A fitted model's guesses for real and hypothetical materials (not calculations)

[ML-r2SCAN] WYb2B6 in P6/mmm: interband part of Im ε(ω) at a photon energy of 0.75 eV = 43.2
[ML-r2SCAN] Hf2YCa3As6 in C2/m, No. 12: interband part of Im ε(ω) at a photon energy of 0.75 eV = 8.4
[ML-r²SCAN+rVV10] BaAc2SbTe2 in P-3m1: interband part of Im ε(ω) at a photon energy of 0.75 eV = 2.34
[ML-r2SCAN] Mg16Ni7Nb6 in Fm-3m, No. 225: interband part of Im ε(ω) at a photon energy of 0.75 eV = 57
[ML-r²SCAN+rVV10] In3ZnBa2 in Cm, No. 8: interband part of Im ε(ω) at a photon energy of 0.75 eV = 20.6
[ML-r2SCAN] NiZn2Ga in P63/mmc: interband part of Im ε(ω) at a photon energy of 0.75 eV = 13.9
[ML-r2SCAN] Au3MgSr4 in Pmm2, No. 25: interband part of Im ε(ω) at a photon energy of 0.75 eV = 42.9
[ML-r2SCAN] Ag6MgHf2 in C2/m, No. 12: interband part of Im ε(ω) at a photon energy of 0.75 eV = 38.7
[ML-r2SCAN] HfZn2Np2 in P-6m2, No. 187: interband part of Im ε(ω) at a photon energy of 0.75 eV = 52
[ML-r2SCAN] Ni9B4As2Rh3 in P63/mmc: interband part of Im ε(ω) at a photon energy of 0.75 eV = 53
[ML-r2SCAN] FeW4Ti in C2/m, No. 12: interband part of Im ε(ω) at a photon energy of 0.75 eV = 65
[ML-r2SCAN] Fe5Zn12Ca2 in R-3m, No. 166: interband part of Im ε(ω) at a photon energy of 0.75 eV = 64
[ML-r2SCAN] Zn4Mg3La in Pmma, No. 51: interband part of Im ε(ω) at a photon energy of 0.75 eV = 74
[ML-r2SCAN] Cu3Ba2As4 in P-4m2, No. 115: interband part of Im ε(ω) at a photon energy of 0.75 eV = 13.1
[ML-r2SCAN] Fe5Nb4Al in P4/mmm, No. 123: interband part of Im ε(ω) at a photon energy of 0.75 eV = 52
[ML-r2SCAN] Zr2ScAs3 in C2/m, No. 12: interband part of Im ε(ω) at a photon energy of 0.75 eV = 20.3